Surrogate-model predictions

| crystal | case | functional | migration barrier [eV] |
|---|---|---|---|
| diamond-cubic C | vacancy-assisted diffusion of substitutional Al on C sites, net charge 0 | ML-r2SCAN | 8.02 |